crystal & space group & theory & result \\
\hline
cubic Ac$_{2}$Ir$_{2}$O$_{7}$ & #227 & ML-r2SCAN & reflectance (λ = 650 nm) 8.0 % \\
hexagonal YPd$_{3}$Ga$_{2}$ & #194 & ML-r2SCAN & density of electronic states at ε$_{F}$ 0.383 per eV per atom \\
tetragonal Sr$_{5}$Fe$_{6}$Bi$_{4}$O$_{20}$ & #121 & ML-r2SCAN & elastic constant C$_{12}$ 76 GPa \\
hexagonal Sr$_{5}$O(AsO$_{4}$)$_{3}$ & #176 & ML-r2SCAN & longitudinal wave speed c$_{L}$ 5.16 km/s \\
tetragonal SrMg$_{2}$Al$_{5}$Cu$_{3}$Pd$_{5}$ & #123 & ML-r2SCAN & E$_{coh}$ per atom 4.05 eV atom⁻¹ \\
tetragonal YAg$_{8}$Te$_{4}$O$_{8}$ & #87 & ML-r2SCAN & ω$_{p}$,min 0.68 eV \\
W3Al & R-3m & ML-r2SCAN & L* 78.1 \\
Zr2Co2Sn & Cmmm & ML-r2SCAN & largest atomic magnetic moment 1.23 μB \\